crystal  functional  remark  work of separation [J m⁻²]
LiPd(0001)/titanium dioxide (112) [I41/amd] interface  ML-r²SCAN+rVV10  this method failed a lab check  1.7
P63/mmc AlTi4N3(0001) on P63/mmc Ru(10-10)  ML-r²SCAN+rVV10  this method failed a lab check  5.9
LiTl(110)/Hf2N2S(0001) interface  ML-r²SCAN+rVV10  this method failed a lab check  1.0
C2/m Ni3Sn4(20-1) on P213 PtAl(100)  ML-r²SCAN+rVV10  this method failed a lab check  2.3
titanium dioxide (100) [P42/mnm]/Ca4Sb2O(001) interface  ML-r²SCAN+rVV10  this method failed a lab check  0.8
lutetium oxide (100)/SRO(010) interface  ML-r²SCAN+rVV10  this method failed a lab check  2.3
strontium telluride (100)/antimony trisulfide (100) interface  ML-r²SCAN+rVV10  this method failed a lab check  0.3
P-43n Ag3PO4(110) on P21/c La2Si2O7(011)  ML-r²SCAN+rVV10  this method failed a lab check  1.4